Rough figures, taken from calculations and perturbed at random

[approximate HSE06] alpha-quartz silica, V(O)–V(Si) center (remark: a lower state of v_O–v_Si(+2) may be missing; v_O–v_Si(+2) may not be converged): trap level Et − Ev (2+/0) = 1.76 eV
[approximate HSE06] diamond cubic silicon (space group #227), Ge(Si)–Zn(Si) center: trap level Et − Ev (+/0) = -0.18 eV
[approximate HSE06] β-silicon nitride, C(Si): trap level Et − Ev (0/2-) = 4.45 eV
[approximate HSE06] wurtzite aluminum nitride, Hf(Al)–Y(Al) center: trap level Et − Ev (0/-) = 5.03 eV
[approximate HSE06] monoclinic hafnium oxide, C(O)–Ta(Hf) center (remark: the host may rearrange around C_O–Ta_Hf(+5); C_O–Ta_Hf(+5) may not be converged): trap level Et − Ev (5+/4+) = 2.25 eV
[approximate HSE06] 2H-molybdenum disulfide, C(S)–Cl(S) center: trap level Et − Ev (0/-) = 0.74 eV
[approximate HSE06] C-type yttrium oxide, N(O)–V(O) center (remark: N_O–v_O(+6) has rearranged away from the named sites; N_O–v_O(+6) may not be converged; N_O–v_O(+5) may not be converged): trap level Et − Ev (6+/5+) = 0.59 eV
[approximate HSE06] 4H-silicon carbide, B(Si)–Be(Si) center: trap level Et − Ev (-/2-) = 1.4 eV
[approximate HSE06] alpha-alumina (space group #167), C(Al)–O(i) center (remark: the host may rearrange around C_Al–O_i(+3)): trap level Et − Ev (3+/2+) = 0.73 eV
[approximate HSE06] zinc-blende InP (space group F-43m), N on P's site next to P on In's site: trap level Et − Ev (2+/0) = 0.46 eV
[approximate HSE06] monoclinic ordered Hf0.5Zr0.5O2 (space group #7), Al(Zr)–Ta(Hf) center, modeled as an ordered alloy: trap level Et − Ev (-/2-) = 5.15 eV
[approximate HSE06] alpha-quartz germanium dioxide (space group #152), B(Ge) (remark: the host may rearrange around B_Ge(+1)): trap level Et − Ev (+/0) = 0.51 eV
[approximate HSE06] CuAu-I ordered InGaAs2 (space group P-4m2), Si on In's site next to a vacancy of As, an ordered alloy (remark: the host may rearrange around Si_In–v_As(0)): trap level Et − Ev (2+/0) = 0.1 eV
[approximate HSE06] rutile TiO2 (space group P42/mnm), Nb on Ti's site (remark: sensitive to the host's soft mode): trap level Et − Ev (+/0) = 2.76 eV
[approximate HSE06] 2H-tungsten diselenide, V(W)–H(i) center (remark: at or just beyond a band edge in HSE06): trap level Et − Ev (2-/3-) = 1.4 eV
[approximate HSE06] MgO (space group Fm-3m), B on Mg's site next to Ti on Mg's site (remark: B_Mg–Ti_Mg can rearrange into a lower defect): trap level Et − Ev (+/0) = 5.27 eV